crystal  space group  method  result
MnTe (10-10) [P63/mmc] on a RbO (011) [Immm] substrate, fit 3  -  ML-r2SCAN+rVV10 with HSE06 band edges  band offset VBM(MnTe) − VBM(RbO) -0.21 eV
(01-12) Pd12Au6Sn surface  R-3, rhombohedral  ML-r2SCAN meta-GGA  surface energy γ 1.41 J m⁻²